Machine-learning estimates, not calculations

orthorhombic SrSn(010)/tetragonal Ti₅Se₄(110)
functional: ML-r2SCAN+rVV10
work of separation: 0.8 J/m²

rhombohedral NaYS₂(0001)/orthorhombic Bi₂O₂S(021)
functional: ML-r2SCAN+rVV10
work of separation: 0.8 J/m²

tetragonal WSi₂(110)/cubic ZrRu(100)
functional: ML-r2SCAN+rVV10
work of separation: 4.8 J/m²

tetragonal TiAl₃(001)/hexagonal Ru(0001)
functional: ML-r2SCAN+rVV10
work of separation: 4.8 J/m²

rhombohedral B₆O(101̄1)/tetragonal InPS₄(100)
functional: ML-r2SCAN+rVV10
work of separation: 1.8 J/m²

NiAl(110) on top of molybdite-structured MoO₃(100)
functional: ML-r2SCAN+rVV10
remark: this method failed a lab check: a work of adhesion's change between two substrates
work of separation: 1.3 J/m²

hexagonal Ti₂AlN(0001)/orthorhombic MgB₄(100)
functional: ML-r2SCAN+rVV10
remark: this method failed a lab check: work of separation
work of separation: 3.6 J/m²

Pnnm PtGe2(010) on P-42m AgIn5Se8(001)
functional: ML-r2SCAN+rVV10
remark: this method failed a lab check: work of separation
work of separation: 0.6 J/m²

hexagonal YSi₂(112̄0)/trigonal CaMg₂Bi₂(0001)
functional: ML-r2SCAN+rVV10
remark: this method failed a lab check: work of separation
work of separation: 0.9 J/m²

AgMg(110) on top of FeSi-structured RhSi(001)
functional: ML-r2SCAN+rVV10
remark: this method has passed no lab check, and failed one on pairs that react
work of separation: 2.4 J/m²

Al(111) on MoB2(10−14) (rhombohedral MoB2 structure)
functional: ML-r2SCAN+rVV10
remark: this method has passed no lab check, and failed one on pairs that react
work of separation: 2.7 J/m²

hexagonal Mg(0001)/cubic Ni(110)
functional: ML-r2SCAN+rVV10
work of separation: 3.1 J/m²

cubic VIr₃(111)/rhombohedral PtCoO₂(0001)
functional: ML-r2SCAN+rVV10
work of separation: 6.4 J/m²

cubic ScSb(100)/tetragonal MgSb₂O₆(100)
functional: ML-r2SCAN+rVV10
remark: this method failed a lab check: work of separation
work of separation: 1.6 J/m²

cubic TmAu(100)/tetragonal Ti₂N(110)
functional: ML-r2SCAN+rVV10
work of separation: 3.6 J/m²

tetragonal CaHCl(001)/trigonal CaZn₂P₂(101̄1)
functional: ML-r2SCAN+rVV10
work of separation: 0.3 J/m²

Co(0001) on top of Ta-terminated CuAl2-structured Ta₂B(001)
functional: ML-r2SCAN+rVV10
remark: this method has passed no lab check, and failed one on pairs that react
work of separation: 5.1 J/m²

tetragonal ScPO₄(110)/tetragonal CoF₂(101)
functional: ML-r2SCAN+rVV10
work of separation: 1.1 J/m²

Tl(0001) on top of FeSi-structured RhSi(001)
functional: ML-r2SCAN+rVV10
remark: this method has passed no lab check, and failed one on pairs that react
work of separation: 1.5 J/m²

hexagonal Dy(0001)/cubic LiGa(110)
functional: ML-r2SCAN+rVV10
work of separation: 2 J/m²

I4/mcm Ir3Si(001) on P63/m Nb3Te4(10-10)
functional: ML-r2SCAN+rVV10
work of separation: 2.4 J/m²

tetragonal Ta₅Si₃(110)/trigonal BeF₂(101̄0)
functional: ML-r2SCAN+rVV10
remark: this method failed a lab check: work of separation
work of separation: 1.3 J/m²

W(100) (Im3̄m)/tetragonal CuPN₂(110)
functional: ML-r2SCAN+rVV10
remark: this method failed a lab check: work of separation
work of separation: 4.2 J/m²

Ru(0001) on B-ended ReB2(0001) (rhenium diboride structure)
functional: ML-r2SCAN+rVV10
remark: this method has passed no lab check, and failed one on pairs that react
work of separation: 4 J/m²

rhombohedral Bi(011̄2)/monoclinic YNbO₄(010)
functional: ML-r2SCAN+rVV10
remark: this method failed a lab check: work of separation
work of separation: 0.3 J/m²

Ce(001) on top of CrB-structured NbB(111)
functional: ML-r2SCAN+rVV10
remark: this method has passed no lab check, and failed one on pairs that react
work of separation: 3.2 J/m²

cubic Fe₃O₄(100)/orthorhombic PtGe₂(110)
functional: ML-r2SCAN+rVV10
work of separation: 1.1 J/m²

Pm-3m NdHg(111) on Fm-3m Co2MnSi(111)
functional: ML-r2SCAN+rVV10
work of separation: 3.3 J/m²

cubic PaIr₃(111)/cubic CaS(100)
functional: ML-r2SCAN+rVV10
remark: this method failed a lab check: work of separation
work of separation: 1.4 J/m²

Y(0001) on NbC(001) (rock salt structure)
functional: ML-r2SCAN+rVV10
remark: this method has passed no lab check, and failed one on pairs that react
work of separation: 2.9 J/m²

P63/mmc MnBi(10-10) on Cmcm BaPd(010)
functional: ML-r2SCAN+rVV10
work of separation: 1.1 J/m²

orthorhombic ScGe₂(021)/cubic BaZrO₃(110)
functional: ML-r2SCAN+rVV10
remark: this method failed a lab check: work of separation
work of separation: 1.2 J/m²